Q: What does ML-r²SCAN+rVV10 give for Zn(0001)/LiYF4(101) (remark: this method failed a lab check)?
A: The work of separation is 0.3 J/m².

Q: What does ML-r²SCAN+rVV10 give for Tl(0001) on Y-ended YB2(0001) (aluminium diboride structure) (remark: this method failed a lab check)?
A: The work of separation is 1.7 J/m².

Task: estimate the ML-r²SCAN+rVV10 result for Na(110)/BiOCl(001) (remark: this method failed a lab check).
Answer: work of separation 0.5 J/m²

Q: What does ML-r²SCAN+rVV10 give for Pb(111)/MoN-terminated MoN(11−20) (remark: this method failed a lab check)?
A: The work of separation is 1.7 J/m².